Estimated by a model fitted to DFT

According to surrogate HSE06, Cl substituting for S adjacent to W substituting for Mo in molybdenite (MoS$_{2}$) [P6$_{3}$/mmc] has a binding energy (Fermi energy at the conduction band edge, positive = bound) of 0.06 eV. According to estimated HSE06, a Li interstitial adjacent to a Li interstitial in low quartz (SiO$_{2}$) has a binding energy ((Li$_{\mathrm{i}}$–Li$_{\mathrm{i}}$)$^{×}$ from Li$_{\mathrm{i}}$′ + Li$_{\mathrm{i}}^{•}$, positive = bound) of 2.42 eV.